Surrogate-model predictions

palmierite-type Ba3P2O8(0001)/rhombohedral In6WO12(0001) interface; surrogate r2SCAN+rVV10; interface separation energy 0.47 J/m2
CsCl-type HoHg(100)/cubic HfN(100) interface; surrogate r2SCAN+rVV10; interface separation energy 2.41 J/m2
hexagonal TiSe(10-10)/orthorhombic Cs2S3(010) interface; surrogate r2SCAN+rVV10 (remark: this method failed a lab check: work of separation); interface separation energy 0.25 J/m2
cubic YPt3(110)/cubic InP(100) interface; surrogate r2SCAN+rVV10 (remark: this method failed a lab check: work of separation); interface separation energy 3.48 J/m2